Estimates from a network trained on simulations for possibly hypothetical materials (not calculations)

[ML-DFT (r2SCAN)] CsAc(SO₄)₂ (P3̄): hole effective mass = 8.6 m₀
[ML-HSE06 with spin-orbit coupling where it matters, averaged at 300 K, over all directions] Ag₂CdZrTe₄ (P6₃22), carriers: holes: average effective mass of holes with the HSE06 hybrid functional = 0.33 m₀
[ML-DFT (r2SCAN)] Pb₂Fe₂O₅ (Pbcn): hole effective mass = 2.74 m₀
[ML-DFT (r2SCAN)] HfNbO3N (P21): hole effective mass = 2.04 m₀